Estimates for ideal, clean interfaces

Q: What does ML-predicted r2SCAN+rVV10 give for a hexagonal MoP(0001)/hexagonal Mg(0001) junction?
A: The work of separation per unit area is 3.35 J m-2.

Task: estimate the ML-predicted r2SCAN+rVV10 result for I4/mcm RbN3(100) on P21/c Ba2TiO4(001).
Answer: work of separation per unit area 0.57 J m-2

Q: What does ML-predicted r2SCAN+rVV10 give for a trigonal PdTe2(0001)/tetragonal Nb5Si3(110) junction?
A: The work of separation per unit area is 2.7 J m-2.

Task: estimate the ML-predicted r2SCAN+rVV10 result for R-3 MgPSe3(0001) on R-3m Bi2Se3(0001).
Answer: work of separation per unit area 0.22 J m-2

Task: estimate the ML-predicted r2SCAN+rVV10 result for a rhombohedral InF3(01-12)/orthorhombic Li3PO4(110) junction.
Answer: work of separation per unit area 1.24 J m-2

Task: estimate the ML-predicted r2SCAN+rVV10 result for an orthorhombic Ru2Si(100)/rhombohedral RbDyS2(10-11) junction (remark: this method failed a lab check: work of separation).
Answer: work of separation per unit area 1.49 J m-2

Task: estimate the ML-predicted r2SCAN+rVV10 result for a cubic Fe(110)/cubic Fe3O4(100) junction.
Answer: work of separation per unit area 2.66 J m-2

Task: estimate the ML-predicted r2SCAN+rVV10 result for a rhombohedral NaRhO2(0001)/cubic Ar(111) junction.
Answer: work of separation per unit area 0.2 J m-2

Task: estimate the ML-predicted r2SCAN+rVV10 result for a cubic LuMg(110)/hexagonal Re(0001) junction.
Answer: work of separation per unit area 3.66 J m-2

Q: What does ML-predicted r2SCAN+rVV10 give for a tetragonal Nb3B2(111)/orthorhombic PdGe(101) junction?
A: The work of separation per unit area is 3.42 J m-2.

Q: What does ML-predicted r2SCAN+rVV10 give for a cubic VH2(111)/hexagonal Ni3N(0001) junction?
A: The work of separation per unit area is 3.45 J m-2.

Q: What does ML-predicted r2SCAN+rVV10 give for a cubic Nb(110)/trigonal La2O2S(0001) junction (remark: this method failed a lab check: work of separation)?
A: The work of separation per unit area is 1.62 J m-2.

Task: estimate the ML-predicted r2SCAN+rVV10 result for a rhombohedral SrSn2As2(0001)/monoclinic Ni3Sn4(001) junction.
Answer: work of separation per unit area 0.95 J m-2

Q: What does ML-predicted r2SCAN+rVV10 give for P-6m2 LiPd(0001) on Pm-3n Nb3Sn(100)?
A: The work of separation per unit area is 3.39 J m-2.

Task: estimate the ML-predicted r2SCAN+rVV10 result for a rhombohedral HgIn(10-14)/rhombohedral CaGa2As2(10-14) junction (remark: this method failed a lab check: work of separation).
Answer: work of separation per unit area 0.85 J m-2

Q: What does ML-predicted r2SCAN+rVV10 give for a hexagonal TaB2(0001)/tetragonal Ba2PbO4(112) junction (remark: this method failed a lab check: work of separation)?
A: The work of separation per unit area is 3.32 J m-2.